Estimated by a model fitted to DFT

Formula	Functional	Separation work [J/m^2]
magnesium bromide (0001) deposited on strontium indate (101)	ML-estimated r2SCAN+rVV10	0.22
hafnium monosilicide (001) deposited on ytterbium disilicide (10-11)	ML-estimated r2SCAN+rVV10	1.86